ML-DFT (r2SCAN) gives AlTeAt (Pnma) an electron effective mass m* of 0.48 mₑ.

ML-r2SCAN+rVV10 with HSE06 band edges gives Pm-3m TbZn(110) on C2/m Ca3V2O8(201) (remark: this method failed a lab check; 4f levels left out) a Schottky barrier to the conduction band of 0.51 eV.

ML-DFT (r2SCAN) predicts that a-TiO2–Nb2O5 (74.2 mol% TiO2, 25.8 mol% Nb2O5) (remark: a learned potential made the glass) has a static relative permittivity of 28.7.

ML-DFT (r2SCAN) predicts that TaVWNb (F-43m) has an unscreened plasma frequency of 5.02 eV.

ML-DFT (r2SCAN) gives a neutral zirconium vacancy defect (Va_Zr) in ZrScV2N4 (R-3m, no. 166) (Zr-rich conditions) an E_f of 3.56 eV.

ML-r2SCAN+rVV10 with HSE06 band edges gives Pna21 CdP2(010) on P42/mnm TiO2(101) a valence band offset (film relative to the substrate) of 2.26 eV.

ML-r2SCAN+rVV10 gives K2S(110) deposited on BaZnF4(010) (remark: this method failed a lab check) a separation work of 0.59 J m⁻².

ML-DFT (r2SCAN) gives a film of Zr5Ge3 on InP(110) an interface energy of -0.12 J m⁻².

ML-DFT (r2SCAN) predicts that BaLaSiO3N (Pnma, no. 62) (remark: without LO-TO splitting) has an ω_max(Γ) of 964 cm-1.

ML-DFT (r2SCAN) gives a neutral selenium vacancy defect (VSe) in ZnB2Se4 (I-4, no. 82) (Se-rich conditions) an E_f of 3.25 eV.

ML-r2SCAN+rVV10 gives amorphous Si56Cu21P13Ge10 oxide (remark: a learned potential made the glass) a modulus of elasticity of 58 GPa.

ML-DFT (r2SCAN) predicts that HgBeSe2 (P-4m2, no. 115) has a hole effective mass m_h* of 0.54 mₑ.

ML-r2SCAN+U predicts that Rb2PbNiF6 (Fm-3m, no. 225) has a hole effective mass m_h* of 1.45 mₑ.

ML-hybrid DFT (HSE06) predicts that Ag3Zn2F7 (I4/mmm, no. 139) has an estimated E_g of 3.16 eV.

ML-r2SCAN+rVV10 predicts that Mn2Sb2S5(11-1) (C2/m, no. 12) (from the bulk band edges) has a VBM depth below vacuum of 4.90 eV.

ML-DFT (r2SCAN) gives Ba2Ag3Mg6 (P-62m, no. 189) an estimated E_g of 0.00 eV.

ML-DFT (r2SCAN) gives Lu3CuO5(11-21) (P-3c1, no. 165) a γ_surf of 1.17 J m⁻².

ML-DFT (r2SCAN) predicts that thallium vanadium sulfide(110) (I-43m, no. 217) has a VBM depth below vacuum of 5.65 eV.

ML-hybrid DFT (HSE06) gives BaCaAl2Fe2O8 (P1) an electronic part of the relative permittivity (ε_el) of 3.26.

ML-DFT (r2SCAN) predicts that Sc5GeS4 (I4/m) has an unscreened plasma frequency of 4.82 eV.

ML-r2SCAN+rVV10 gives amorphous Sb8Ge18Se55Te19 (remark: a learned potential made the glass) a ΔE_f of -0.11 eV/atom.

ML-DFT (r2SCAN) gives ErCuSn (P-62m, no. 189) a bulk elastic modulus of 90 GPa.

ML-DFT (r2SCAN) predicts that Mn2Au2Sn(201) (P4/mbm, no. 127) has a γ_surf of 0.88 J m⁻².

an ML model of the study of adsorption in HSE06 (starting from r2SCAN's structures) predicts that the (11-21) surface of N2In (P-62m) has an E_ads of OH (HSE06) of -0.09 eV.